## Nb3Pb/germanium(001) Schottky junction
ML-r²SCAN with HSE06 band edges results
remark: this method failed a lab check
φ_Bn: 0.53 eV